Predictions of a model fitted to DFT for possibly hypothetical materials:

melt-quenched amorphous W₇Sb₃Te₈₆Se₄; ML-r²SCAN with HSE06's shift (remark: a learned potential made the glass; this method failed a lab check); estimated band gap energy by the Tauc method 0.6 eV
Ba₂GaScSe₅ (Cmc2₁); ML-r²SCAN+rVV10; compression modulus 43 GPa